formula; theory; remark; predicted Tauc gap [eV]
amorphous Ni30La26Si24Mg20 oxide; ML-r2SCAN with HSE06's shift; "a learned potential made the glass; this method failed a lab check"; 4.88
amorphous Hf0.24As0.22Te0.41S0.13; ML-r2SCAN with HSE06's shift; "a learned potential made the glass; this method failed a lab check"; 1.24
amorphous Si31Sn22Se42Te5; ML-r2SCAN with HSE06's shift; "a learned potential made the glass; this method failed a lab check"; 1.20
amorphous Ti0.45Hf0.4Nb0.11La0.04O2.035; ML-r2SCAN with HSE06's shift; "a learned potential made the glass; this method failed a lab check"; 4.20
amorphous K0.24Sb0.43Se0.33; ML-r2SCAN with HSE06's shift; "a learned potential made the glass; this method failed a lab check"; 1.09
amorphous Si0.55Al0.32La0.13O1.775; ML-r2SCAN with HSE06's shift; "a learned potential made the glass; this method failed a lab check"; 6.64
amorphous Al0.53W0.47O2.205; ML-r2SCAN with HSE06's shift; "a learned potential made the glass; this method failed a lab check"; 4.32
amorphous Sn0.12Te0.79Se0.09; ML-r2SCAN with HSE06's shift; "a learned potential made the glass; this method failed a lab check"; 0.36